Surrogate-model predictions

crystal	symmetry	case	method	remark	result
silicon	-	cobalt atom at an interstitial site beside substitutional selenium on the silicon sublattice	ML-estimated HSE06	-	binding energy in the neutral charge state 0.63 eV
wurtzite AlN	-	nearest-neighbor pair of zinc in place of one aluminum atom and silicon replacing an aluminum atom	estimated HSE06	-	stabilization energy of the pair in Si_Al(+1) + Zn_Al(0) → Si_Al–Zn_Al(+1) 0.16 eV
wurtzite BeO	-	single Sr atom replacing Be in the first coordination shell of Zn at a site normally held by Be	ML-estimated HSE06	shallow levels aren't counted	transition level above valence band (-2/-4) 9.49 eV
zinc-blende SiGe	F-43m	complex of the S-on-Ge substitution and Ag occupying one Ge site at nearest-neighbour separation, an ordered alloy	ML-HSE06	-	binding energy (positive if they attract) (Ag_Ge(-1) + S_Ge(0) → Ag_Ge–S_Ge(-1)) 1.27 eV
rutile SnO2	-	substitutional Lu on the Sn sublattice diffusing with a Sn vacancy with charge -5	ML-r2SCAN	-	migration energy 3.02 eV
4H-SiC	-	one P atom in place of a host C atom in the first coordination shell of substitutional Sn on the C site	estimated HSE06	-	binding energy (positive if they attract) (P_C(+1) + Sn_C(+1) → P_C–Sn_C(+2)) -0.42 eV
wurtzite GaN	-	extra, interstitial nitrogen atom beside a missing gallium atom	ML-HSE06	-	neutral complex dissociation energy 4.8 eV
monoclinic HfO2	P21/c	Y_Hf-Li_i complex	ML-predicted HSE06	-	binding energy of the -2 complex -0.02 eV
zinc-blende InP	-	extra, interstitial Cu atom beside I replacing a P atom	estimated HSE06	shallow levels aren't counted	charge transition level (+3/+1) below the conduction band minimum 0.48 eV
diamond-cubic Ge	-	Mg occupying one Ge site and a single K interstitial on neighbouring sites	estimated HSE06	-	binding energy when E_F lies at the conduction band's bottom 0.73 eV
β-Ga2O3	C2/m	Ti at a site normally held by Ga with Li at an interstitial site as its nearest neighbour	estimated HSE06	-	binding energy at E_F = the host's own trapped hole's level -0.38 eV
monoclinic ZrO2	P21/c	nearest-neighbour configuration of one Be atom in place of a host Zr atom and the C-on-Zr substitution	estimated HSE06	-	binding energy (positive if they attract) (Be_Zr(-2) + C_Zr(-4) → Be_Zr–C_Zr(-6)) -0.65 eV
α-Al2O3	-	Mo on the Al sublattice with interstitial Cu as its nearest neighbour	estimated HSE06	-	reaction energy gain for Mo_Al(+1) + Cu_i(+1) → Mo_Al–Cu_i(+2) 0.15 eV
cubic BAs	F-43m	complex of C replacing an As atom and substitutional Fe on the B sublattice	surrogate HSE06	-	binding energy for C_As(-1) + Fe_B(-1) → C_As–Fe_B(-2) 0.02 eV
ZnTe	F-43m	F migration by the vacancy mechanism, zinc-blende, on Te's site, paired with a vacancy of Te, charge +1	estimated HSE06	-	migration energy 1.99 eV
quartz-type GeO2	-	+2 state of diffusing Nb interstitials	ML-estimated HSE06	-	energy barrier for diffusion (excluding formation) 0.94 eV